{"compound": "Li2Te(110) grown on Y5Ge3(10-10), lattice match 2", "method": "ML-r2SCAN+rVV10", "minimum distance across the interface d_min [Å]": 2.71}
{"compound": "Zn2V2O7(110) grown on rhombohedral HfS2(0001)", "method": "ML-r2SCAN+rVV10", "minimum distance across the interface d_min [Å]": 2.97}
{"compound": "LaCuOS(102) grown on RuB2(110)", "method": "ML-r2SCAN+rVV10", "minimum distance across the interface d_min [Å]": 1.51}
{"compound": "Sr3P4(100) grown on FeSi(110)", "method": "ML-r2SCAN+rVV10", "minimum distance across the interface d_min [Å]": 2.19}
{"compound": "C2/m Nb2Se(001) on P-3m1 Ag2BaS2(0001)", "method": "ML-r2SCAN+rVV10", "minimum distance across the interface d_min [Å]": 2.58}
{"compound": "HoMg(100) grown on BiInO3(010)", "method": "ML-r2SCAN+rVV10", "minimum distance across the interface d_min [Å]": 2.06}
{"compound": "NbAs(001) grown on ScAlN2(010) [wurtzite (10-10)], lattice match 2", "method": "ML-r2SCAN+rVV10", "minimum distance across the interface d_min [Å]": 2.11}
{"compound": "P4/mmm BaNb4O6(001) on Cm InGa3N4(010) [wurtzite (11-20)]", "method": "ML-r2SCAN+rVV10", "minimum distance across the interface d_min [Å]": 2.08}